ML-r²SCAN+rVV10 gives SOF₂ [P2₁/c] a predicted band gap of 5.7 eV.

ML-r²SCAN gives OsRu₃ [P6₃/m] a resistivity at 300 K of 10 μΩ cm.

ML-r²SCAN+rVV10 gives AgIn₂AsTe₂ [I4̄m2] (remark: without LO-TO splitting) a top optical phonon of 206 cm⁻¹.

ML-r²SCAN+rVV10 with HSE06 band edges predicts that the 1L-α-In₂Se₃ (octahedral indium down)/palladium (111) interface (remark: this method failed a lab check) has an electron barrier of -0.2 eV.

ML-r²SCAN+rVV10 with HSE06 band edges gives Fe(110) on LaOBr(001) (matlockite structure) an electron barrier of 1.3 eV.

ML-r²SCAN gives Au₃In on a gallium nitride (0001) substrate an interface energy of 1.0 J/m².

ML-HSE06 gives substitutional iron on the zinc site in CuZn₃InS₅ [P1] (remark: further charges may be stable) a transition level above valence band (0/-1) of 2.2 eV.

ML-r²SCAN+rVV10 predicts that a-(Ta₂O₅)₀.₃₈₆(Y₂O₃)₀.₃₆₈(ZrO₂)₀.₂₄₆ (remark: a learned potential made the glass) has a Young's modulus of 111 GPa.